Surrogate-model predictions

1. Hf(0001) deposited on hexagonal CdSe(0001)B: ML-predicted r2SCAN+rVV10 (remark: this method failed a lab check: work of separation) work of separation 2.82 J/m²
2. HfRu(111) deposited on Ni3C(01-12): ML-predicted r2SCAN+rVV10 work of separation 4.74 J/m²
3. Zr5Ge3(10-10) deposited on Zn(0001): ML-predicted r2SCAN+rVV10 work of separation 2.84 J/m²
4. RbSmO2(0001) deposited on SbI3(0001): ML-predicted r2SCAN+rVV10 work of separation 0.33 J/m²
5. LaSn3(110) deposited on KHoS2(10-14): ML-predicted r2SCAN+rVV10 (remark: this method failed a lab check: work of separation) work of separation 0.82 J/m²
6. cubic CuI(100) deposited on tetragonal GeO2(100): ML-predicted r2SCAN+rVV10 work of separation 0.37 J/m²
7. P63/mmc NiAs(10-10) on R-3m BaGeF6(11-20): ML-predicted r2SCAN+rVV10 (remark: this method failed a lab check: work of separation) work of separation 0.2 J/m²
8. Pd(110) deposited on Fe3Al(100): ML-predicted r2SCAN+rVV10 work of separation 4.54 J/m²
9. NbP(001) deposited on Cs2Se3(110): ML-predicted r2SCAN+rVV10 (remark: this method failed a lab check: work of separation) work of separation 1.82 J/m²
10. Sb(0001) deposited on MgB2(10-11): ML-predicted r2SCAN+rVV10 work of separation 0.85 J/m²
11. NbGe2(10-10) deposited on Ag3AsS4(010): ML-predicted r2SCAN+rVV10 (remark: this method failed a lab check: work of separation) work of separation 1.57 J/m²
12. ZrRh3(100) deposited on KCl(100): ML-predicted r2SCAN+rVV10 (remark: this method failed a lab check: work of separation) work of separation 0.54 J/m²
13. GaAs(111)B deposited on CdF2(111): ML-predicted r2SCAN+rVV10 work of separation 0.72 J/m²
14. KI(100) deposited on InSe(0001) [P63/mmc]: ML-predicted r2SCAN+rVV10 work of separation 0.2 J/m²
15. CuAu3(100) deposited on CuAu(101): ML-predicted r2SCAN+rVV10 work of separation 2.72 J/m²
16. fcc Co(100) deposited on CaAg(111): ML-predicted r2SCAN+rVV10 work of separation 2.41 J/m²
17. Mo2N(100) deposited on Bi2O2Se(101): ML-predicted r2SCAN+rVV10 (remark: this method failed a lab check: work of separation) work of separation 1.67 J/m²
18. LiNbO2(0001) deposited on B6P(0001): ML-predicted r2SCAN+rVV10 work of separation 0.87 J/m²
19. Pt5Se4(001) deposited on Th3Sb4(110): ML-predicted r2SCAN+rVV10 (remark: this method failed a lab check: work of separation) work of separation 1.75 J/m²
20. ZrMo2(111) deposited on Ba3P2O8(0001): ML-predicted r2SCAN+rVV10 (remark: this method failed a lab check: work of separation) work of separation 1.3 J/m²
21. LaLuO3(100) deposited on Ag2SeO4(011): ML-predicted r2SCAN+rVV10 work of separation 1.39 J/m²
22. ScF3(110) deposited on BaTi2O5(10-1): ML-predicted r2SCAN+rVV10 work of separation 1.34 J/m²
23. Li(100) deposited on SiC(100) [F-43m]: ML-predicted r2SCAN+rVV10 (remark: this method failed a lab check: work of separation) work of separation 3.66 J/m²
24. NbAu2(10-11) deposited on BaI2(100): ML-predicted r2SCAN+rVV10 (remark: this method failed a lab check: work of separation) work of separation 0.78 J/m²